Calculated results with some random noise added

{"compound": "wurtzite GaN", "space_group": "P63mc", "system": "Sc_Ga substitutional defect as a nearest neighbour of the P-on-N substitution", "method": "approximate HSE06", "binding energy associated with P_N(+1) + Sc_Ga(0) → P_N–Sc_Ga(+1) [eV]": -0.11}
{"compound": "Hf0.5Zr0.5O2 in hafnia's polar orthorhombic form, with Hf and Zr in alternate (001) planes", "system": "nearest-neighbour configuration of the Ti-on-Hf substitution and Ga on the Hf sublattice", "method": "approximate HSE06", "remark": "some electrons of Ga_Hf–Ti_Hf(-4) may be the host's own; the host may rearrange around Ga_Hf–Ti_Hf(-4)", "binding energy (positive if they attract) (Ga_Hf(-2) + Ti_Hf(-2) → Ga_Hf–Ti_Hf(-4)) [eV]": -0.19}
{"compound": "cubic diamond (C)", "system": "single S atom replacing C immediately neighbouring the C monovacancy", "method": "approximate HSE06", "binding energy (positive if they attract) (S_C(0) + v_C(-2) → S_C–v_C(-2)) [eV]": 9.74}
{"compound": "β-Ga2O3", "system": "+1 state of the interstitial Br atom", "method": "approximate r2SCAN", "rate-limiting migration barrier (along [0 1 0]) [eV]": 0.46}
{"compound": "wurtzite AlN", "system": "Sc on Al's site next to Sc on Al's site", "method": "approximate HSE06", "binding energy (Fermi level at the valence band's top) [eV]": -0.17}
{"compound": "monoclinic HfO2", "system": "substitutional Sn on the Hf site as a nearest neighbour of a single Sn atom replacing Hf", "method": "approximate HSE06", "(0/-2) level measured from the valence band maximum [eV]": 4.01}
{"compound": "Sc2O3", "system": "La(Sc) diffusing via V(Sc), q = -3, bixbyite", "method": "approximate HSE06", "migration energy (in all three dimensions) [eV]": 2.46}
{"compound": "4H-SiC", "system": "N on C's site next to P on C's site", "method": "approximate HSE06", "binding energy with the Fermi level at mid-gap [eV]": -0.46}
{"compound": "bulk 2H-MoS2", "system": "nearest-neighbour pair of an interstitial H atom and one Ti atom in place of a host Mo atom", "method": "approximate HSE06", "binding energy of the neutral pair [eV]": 1.46}
{"compound": "low quartz (SiO2)", "system": "vacancy on the Si site beside Zr replacing a Si atom", "method": "approximate HSE06", "remark": "Zr_Si–v_Si can rearrange into a lower defect", "complex binding energy for total charge -1 [eV]": 4.5}
{"compound": "α-Al2O3", "system": "complex of Mg at a site normally held by Al and Ga occupying one Al site at nearest-neighbour separation", "method": "approximate HSE06", "remark": "some electrons of Ga_Al–Mg_Al(-3) may be the host's own", "-1/-3 level below the conduction band minimum [eV]": 0.18}
{"compound": "zinc-blende GaAs", "system": "Cu on Ga's site next to Ga on As's site", "method": "approximate HSE06", "remark": "Cu_Ga–Ga_As can rearrange into a lower defect", "binding energy of the complex formed via Cu_Ga(-1) + Ga_As(0) → Cu_Ga–Ga_As(-1) [eV]": 1.21}